A fitted model's guesses for real and hypothetical materials (not simulated directly)

Formula, Functional, Remark, Result
"CdTe/Hg0.125Zn0.375Cd0.5Te heterojunction, strained to CdTe (001)", ML-HSE06+SOC, this method failed a lab check, valence band offset ΔE_v (positive if lower in Hg0.125Zn0.375Cd0.5Te) -0.15 eV
"ZnS1−xTex (x = 0.0625)/AlAs heterojunction, strained to GaAs (001)", ML-HSE06+SOC, this method failed a lab check, valence band offset ΔE_v (positive if lower in AlAs) -0.59 eV